glassy Ta-doped In$_2$O$_3$ (9 cation % Ta)
functional: ML-r²SCAN
remark: a learned potential made the glass
static dielectric constant: 17.3

Au$_3$Sb$_2$ (R$\bar{3}$m), gold–antimony anti-site defect pair, charge: 0
functional: ML-r²SCAN
E$_f$ (close antisite pair): 0.71 eV

Zn$_2$MgEu (P6$_3$/mmc)
functional: ML-r²SCAN
Drude plasma frequency: 3.50 eV

AlSr$_3$N$_3$ (P6$_3$/m)
functional: ML-DD-r2SCANH with spin-orbit coupling
estimated bandgap energy: 1.85 eV

PtNi$_3$O$_5$ (C2/m), (101) face, from the bulk band edges
functional: ML-HSE06
ionization potential (IP): 6.08 eV

TiS$_2$ contact to 1L MoSSe (Se side down)
functional: ML-r2SCAN+rVV10
unrelaxed work of separation W$_{sep}$: 0.30 J m⁻²

Bi$_3$Sm$_4$Cs (R$\bar{3}$c)
functional: ML-r2SCAN+rVV10
modulus of rigidity: 16.4 GPa

Y3NiAlTe7 (P63)
functional: ML-r²SCAN
m$_h$*: 0.95 mₑ

Hf4Ti3 (P6/mmm), (10-11) surface
functional: ML-r²SCAN
surface formation energy: 2.09 J m⁻²

Fe$_3$Y$_2$Si$_5$ (Ibam)
functional: ML-PBEsol
electrical resistivity at 300 K: 86 μΩ cm

Zr$_2$ScSbO$_8$ (P$\bar{1}$), (21$\bar{1}$) face
functional: ML-r²SCAN
ionization potential (IP): 7.28 eV

SrTiO3/LaGa0.5Sc0.5O3 on BaSnO3(001)
functional: an ML model of a dielectric-dependent hybrid + SOC
remark: this method failed a lab check
CBO (second layer relative to the first layer): 2.67 eV

RbNaBi2O4 (R-3m), (10-14) surface
functional: ML-r2SCAN+rVV10
ionization potential (IP): 4.18 eV

AlSb$_2$O$_6$ (P321)
functional: ML-r²SCAN
Drude plasma frequency: 2.51 eV

Sr$_6$ZnSi$_3$Ag$_7$ (I4mm)
functional: ML-r²SCAN
Drude plasma frequency: 2.74 eV

BaRaSiO$_4$ (Pnma)
functional: ML-HSE06
formation enthalpy: -3.03 eV per atom

P-3m1 MgI2(0001) on I-42d SiO2(110)
functional: ML-r2SCAN+rVV10
remark: this method failed a lab check
work of separation: 0.40 J m⁻²

Au$_2$Zr$_3$ (P4/mmm)
functional: ML-r²SCAN
Drude plasma frequency: 3.96 eV

CdKCl$_2$F (P2$_1$/m)
functional: ML-HSE06
estimated bandgap energy: 5.18 eV

RbKS (F-43m), at 300 K
functional: ML-r2SCAN+rVV10
monoisotopic lattice thermal conductivity: 3.09 W/m·K

CoAl(110) on CaF2(110) (fluorite structure)
functional: ML-r2SCAN+rVV10
remark: this method failed a lab check
work of separation: 0.53 J m⁻²

Gd/6H-SiC(0001) metal-semiconductor junction
functional: ML-r2SCAN with HSE06 band edges
remark: this method failed a lab check; 4f levels left out
Φ$_{Bn}$: 0.87 eV

pyrochlore Tc$_2$Sm$_2$O$_7$
functional: ML-HSE06
remark: 4f levels left out
estimated bandgap energy: 2.82 eV

CuAl$_2$(101)/SrCl$_2$(111) contact
functional: ML-r2SCAN+rVV10 with HSE06 band edges
remark: this method failed a lab check
Φ$_{Bn}$: 2.52 eV

Cr2USe6 (C2/m)
functional: ML-HSE06
estimated bandgap energy: 0.19 eV

RhTe$_2$ contact to 1L HfSe$_2$
functional: ML-r2SCAN+rVV10 with HSE06 band edges
remark: this method failed a lab check
Φ$_{Bn}$: 0.33 eV

Ag$_4$Zn$_4$TiMg (Cmmm)
functional: ML-r²SCAN
formation enthalpy: -0.06 eV per atom

Eu$_2$Ge$_4$S$_7$ (P2$_1$)
functional: ML-r²SCAN
electronic dielectric constant: 7.30

AlHf$_8$ (I4/mmm), (110) face
functional: ML-r²SCAN
work function φ: 4.15 eV

Ba3Ni4Zn4 (C2/m), (311) surface
functional: ML-r2SCAN+rVV10
work function φ: 2.86 eV

Ag3Sn2Ge3P6 (I-43m), C on P's site
functional: ML-r2SCAN with HSE06 band edges
remark: further charges may be stable
acceptor ionization energy (0/-): 0.02 eV

C4H5ClN2O4 (P21/c)
functional: ML-r2SCAN+D4
estimated bandgap energy: 3.79 eV